# Neural-network predictions

We ran ML-r²SCAN+rVV10 with HSE06 band edges on monolayer GeSe on TiTe2 (remark: this method failed a lab check) and found that its electron injection barrier is 1.62 eV.
We ran ML-r²SCAN+rVV10 with HSE06 band edges on a CoAl (110)/GaN (10−10) stack and found that its electron injection barrier is 1.34 eV.
We ran ML-DFT-r2SCAN on a dilute Ga solute in Pd and found that its dissolution energy from the elemental solute is -2.02 eV.
When BL MnSb2Se4 is calculated with ML-r²SCAN+rVV10 (remark: this method failed a lab check), the work of adhesion is 0.307 J/m^2.
We ran ML-r²SCAN on a learned potential's paths on interstitial Zn diffusion in ZnReO3 in R-3, rhombohedral (ion charge: 2, path: the easiest) and found that its migration energy ΔEm is 0.71 eV.
When Sn2ZnSi2O7 in Fddd, orthorhombic is calculated with ML-DFT-r2SCAN, the bulk modulus B is 55 GPa.
We ran ML-DFT-r2SCAN on a neutral Pd vacancy in Cr3Ga6Pd5Rh10 in Imm2, orthorhombic (Pd-rich) and found that its E_form is 1.02 eV.
When the Ni2In3/O-terminated diamond (110) interface is calculated with ML-DFT-r2SCAN, the interface energy E_int is 1.27 J/m^2.
When the (112) surface of ScNbAs in I4/mmm is calculated with ML-DFT-r2SCAN, the work function φ is 3.79 eV.
We ran ML-r²SCAN with hybrid band edges on In2AsP with a Ge0.8Y0.2O1.9 overlayer (remark: a learned potential made the glass; this method failed a lab check) and found that its electron injection barrier is 1.87 eV.
When a neutral O vacancy in ErLa2CuO6 in P1, triclinic (O-rich) is calculated with ML-DFT-r2SCAN, the E_form is 1.90 eV.
When Dy on the Ba site in Ba3Sr4O7 in Immm, orthorhombic (in the growth that favours it most) is calculated with ML-r²SCAN with HSE06 band edges (remark: further charges may be stable), the ΔHf (EF = E_VBM + Eg/2) is -0.93 eV.
When melt-quenched amorphous Si0.54Mg0.46O1.405N0.09 is calculated with ML-DFT-HSE06 (remark: a learned potential made the glass), the estimated gap with tail states is 4.80 eV.
When La4NbPt4O12 in C2/m, monoclinic is calculated with ML-DFT-r2SCAN, the average linear thermal expansion coefficient at room temperature is 6.9 ppm/K.
When HfVS4 in C2/m, monoclinic is calculated with ML-r²SCAN+rVV10, the bulk modulus B is 38.9 GPa.
When Pb2GeSe4 in P2_1/m, monoclinic (at 300 K) is calculated with ML-r²SCAN+rVV10, the κ_lat without phonon-isotope scattering is 0.52 W/(m·K).
We ran ML-DFT-r2SCAN on the (102) surface of Dy9Al3TlTe5 in P4/mmm and found that its work function φ is 3.56 eV.
When the R3m Sb2TeSe2 (0001)/Cmcm TiSi2 (001) interface is calculated with ML-r²SCAN+rVV10 (remark: this method failed a lab check), the interfacial work of separation is 0.58 J/m^2.
We ran ML-r²SCAN+U on Mn3(AsO4)2 in P4_332, cubic and found that its CBM effective mass is 0.40 m_0.
When P63/mmc Al5C3N(0001) on P63mc ZnO(10-10) is calculated with ML-r²SCAN+rVV10 (remark: this method failed a lab check), the interfacial work of separation is 1.47 J/m^2.
When Cd2Mg7O9 in I4cm, tetragonal is calculated with ML-DFT-HSE06, the electronic part of the relative permittivity (εel) is 3.46.
We ran ML-DFT-r2SCAN on Zr18Cr3Ag2Au4 in P31m, trigonal and found that its ΔHf is -0.15 eV per atom.
We ran ML-r²SCAN+rVV10 on melt-quenched amorphous 83.9SnO2-7.5Ga2O3-8.6ZrO2 (mol%) (remark: a learned potential made the glass) and found that its Young's modulus of elasticity is 131 GPa.
We ran ML-DFT-r2SCAN on Sr3LaWN5 in P2/c, monoclinic and found that its electronic part of the relative permittivity (εel) is 5.71.